ML-r2SCAN+rVV10 gives Au2PbZnTe3S (010) [Cm, No. 8] a surface formation energy of 0.4 J/m^2.
ML-r2SCAN+rVV10 predicts that ZnSe(110) [F-43m] with a ThCu2P2(0001) [P-3m1] overlayer, fit 2 (remark: this method failed a lab check) has an ideal work of separation (W_sep) of 0.5 J/m^2.
ML-DD-RSH-CAM gives Nd_K in potassium antimonide [Fm-3m, No. 225] (remark: further charges may be stable; 4f levels left out) a (+1/0) charge transition level above the VBM of 1.9 eV.
ML-DFT (r2SCAN) predicts that RuAsSb [P4/nmm, No. 129] has a bulk modulus B of 144 GPa.